Estimated by a model fitted to DFT

compound	method	remark	work of separation [J/m²]
orthorhombic Ru$_4$Si$_3$ (010)/orthorhombic Ca$_3$VN$_3$ (010)	ML-predicted r2SCAN+rVV10	this method failed a lab check: work of separation	1.34